Learned estimates of DFT results

When the amorphous SiO2/HfO2 interface modified by an oxide layer of 75 at.% Tc and 25 at.% Sr on a cation basis is calculated with ML-r2SCAN (remark: a learned potential made the glass; this method failed a lab check; the HfO2 is largely crystalline), the shift in threshold voltage is -0.530 V.
When the amorphous SiO2/HfO2 interface modified by an oxide layer of 75 at.% Ga and 25 at.% V on a cation basis is calculated with ML-r2SCAN (remark: a learned potential made the glass; this method failed a lab check; the HfO2 is largely crystalline), the shift in threshold voltage is 0.076 V.